At the ML-HSE06 + spin-orbit coupling level, the junction between ZnS0.75Se0.25 and GaAs on Zn0.375Mg0.625S(001) (remark: this method failed a lab check) shows an Ec(GaAs) - Ec(ZnS0.75Se0.25) of -0.11 eV.